These calculated values have been blurred a little, so none is exact

Formula, Symmetry, Case, Theory, Remark, Result
wurtzite GaN, "P6_3mc, #186", iron–vacancy defect pair (FeGa–VGa), approximate HSE06, -, (2−/3−) CTL above the VBM 2.68 eV
4H-SiC, P63mc, B on Si's site next to Cl on C's site, approximate HSE06, -, (+/0) CTL above the VBM 2.77 eV
cubic AlAs, -, beryllium–vacancy defect pair (BeAl–VAl), approximate HSE06, Be_Al–v_Al can rearrange into a lower defect, (3−/4−) CTL above the VBM 2.03 eV
monoclinic HfO2, "P2_1/c, #14", missing oxygen atom (VO), approximate HSE06, -, (0/−) CTL above the VBM 5.41 eV
monoclinic Ga2O3, -, iron–zinc defect pair (FeGa–ZnGa), approximate HSE06, -, (0/−) CTL above the VBM 1.82 eV
alpha-quartz SiO2, P3221, N on O's site next to S on O's site, approximate HSE06, the host may rearrange around N_O–S_O(+3); N_O–S_O(+3) may not be converged; the host may rearrange around N_O–S_O(+2), (3+/2+) CTL above the VBM 0.33 eV
monoclinic ZrO2, P21/c, N on O's site next to a vacancy of O, approximate HSE06, at or just beyond a band edge in HSE06, (−/2−) CTL above the VBM 4.94 eV
wurtzite AlN, "P6_3mc, #186", vacancy–vacancy defect pair (VAl–VN), approximate HSE06, -, (−/2−) CTL above the VBM 2.57 eV
MgO, Fm-3m, interstitial H next to interstitial H, approximate HSE06, -, (2+/0) CTL above the VBM 3.65 eV
alpha-Al2O3, -, carbon–oxygen defect pair (C(Al)–O(i)), approximate HSE06, -, (−/3−) CTL above the VBM 5.41 eV
h-BN, P63/mmc, Mg on B's site next to N on B's site, approximate HSE06, Mg_B–N_B(-2) has rearranged away from the named sites; some electrons of Mg_B–N_B(-2) may be the host's own; the host may rearrange around Mg_B–N_B(-2), (−/2−) CTL above the VBM 5.57 eV
cubic Y2O3, "Ia-3, #206", aluminum–fluorine defect pair (AlY–FO), approximate HSE06, -, (+/0) CTL above the VBM 5.18 eV
A-type La2O3, -, substitutional germanium impurity at the lanthanum site (GeLa), approximate HSE06, -, (−/3−) CTL above the VBM 4.62 eV
wurtzite ZnO, P63mc, Cu on Zn's site next to a vacancy of O, approximate HSE06, -, (+/−) CTL above the VBM 2.27 eV
rutile SnO2, P42/mnm, Al on Sn's site, approximate HSE06, -, (+/0) CTL above the VBM 0.14 eV
HfZrO4, Pc, "Si on Hf's site, an ordered alloy", approximate HSE06, -, (0/−) CTL above the VBM 4.54 eV